Crystal	Symmetry	Method	Shear modulus of elasticity [GPa]
Mg28HgCd2ZnO32	I4/mmm	ML-r²SCAN	110
Y2TiS5	Pnma	ML-r²SCAN	49